Approximate values from a learned model for real and hypothetical materials (not first-principles results):

* Ag₂P₃ in #12, C substituting for P (CP): ML-DFT-HSE06 (remark: further charges may be stable) (-1/0) level relative to the valence band maximum 0.15 eV
* Pt3P2S8 in P-3m1, P vacancy: ML-DD-RSH-CAM (remark: further charges may be stable) (-1/0) level relative to the valence band maximum 1.83 eV
* Ba₂ZnSb₂ in #72, K substituting for Ba (KBa): ML-r2SCAN+rVV10 with HSE06 band edges (remark: further charges may be stable) (-1/0) level relative to the valence band maximum 0.02 eV
* RuZn₂H₆ in #148, vacancy on the Zn sublattice (VZn): ML-r2SCAN with HSE06 band edges (remark: further charges may be stable) (-1/0) level relative to the valence band maximum 1.70 eV
* Cs₄Bi₂O₅ in #11, vanadium substituting for Bi: ML-r2SCAN with HSE06 band edges (remark: further charges may be stable) (-1/0) level relative to the valence band maximum 3.28 eV
* BiO(HCO₃) in #12, N substituting for O (NO): ML-DFT-HSE06 (remark: further charges may be stable) (-1/0) level relative to the valence band maximum 1.46 eV
* TaNbSi2N6 in Cm, C on N's site: ML-DFT-HSE06 (remark: further charges may be stable) (-1/0) level relative to the valence band maximum 0.97 eV
* CuAuIn2S4 in Fmm2, Sn on In's site: ML-r2SCAN with HSE06 band edges (remark: further charges may be stable) (-1/0) level relative to the valence band maximum 1.53 eV
* AgAs₅Se₈ in #111, Se on the As site (SeAs): ML-DFT-HSE06 (remark: further charges may be stable) (-1/0) level relative to the valence band maximum 0.69 eV
* FeSe₂ in #58, N substituting for Se (NSe): ML-r2SCAN with HSE06 band edges (remark: further charges may be stable) (-1/0) level relative to the valence band maximum 0.99 eV
* CdAlSbTe in #160, Si substituting for Al (SiAl): ML-r2SCAN+rVV10 with HSE06 band edges (remark: further charges may be stable) (-1/0) level relative to the valence band maximum 1.61 eV
* Ag₂ZnSiO₄ in #82, vacancy on the Si sublattice (VSi): ML-r2SCAN with HSE06 band edges (remark: further charges may be stable) (-1/0) level relative to the valence band maximum 1.43 eV
* GeSe₂ in #43, vanadium substituting for Ge: ML-DFT-HSE06 (remark: further charges may be stable) (-1/0) level relative to the valence band maximum 1.31 eV
* Sr₃P₄ in #43, Si substituting for P (SiP): ML-r2SCAN+rVV10 with HSE06 band edges (remark: further charges may be stable) (-1/0) level relative to the valence band maximum 0.83 eV
* ZrMo₂O₈ in #12, Nb substituting for Mo (NbMo): ML-DD-RSH-CAM (remark: further charges may be stable) (-1/0) level relative to the valence band maximum 2.35 eV
* Ca3Al2N4 in C2/c, Al on N's site: ML-r2SCAN with HSE06 band edges (remark: further charges may be stable) (-1/0) level relative to the valence band maximum 2.46 eV